Task: estimate the ML-r2SCAN+rVV10 result for Fm-3m MgO(100) on top of F-43m ZnS(111)A, lattice match 2.
Answer: shortest distance across 2.09 Å

Task: estimate the ML-r2SCAN+rVV10 result for P213 CoSi(100) on I4/mmm ZrH2(101).
Answer: shortest distance across 1.76 Å

Task: estimate the ML-r2SCAN+rVV10 result for I4/mmm Sr4As2O(101) on top of R-3m Sb2Te3(0001).
Answer: shortest distance across 2.86 Å

Q: What does ML-r2SCAN+rVV10 give for P4/mmm PdHg(111) on top of Fm-3m PbF2(110)?
A: The shortest distance across is 2.40 Å.

Q: What does ML-r2SCAN+rVV10 give for Pa-3 MgTe2(100) on Fm-3m Cu(111)?
A: The shortest distance across is 2.48 Å.

Task: estimate the ML-r2SCAN+rVV10 result for Im-3m W(110) on Fm-3m BaSe(100).
Answer: shortest distance across 2.68 Å

Task: estimate the ML-r2SCAN+rVV10 result for Fd-3m SrPd2(110) on top of F-43m BeTe(110).
Answer: shortest distance across 2.25 Å

Q: What does ML-r2SCAN+rVV10 give for P4/mmm FePt(101) on C2/c Y2MoO6(010), fit 2?
A: The shortest distance across is 1.88 Å.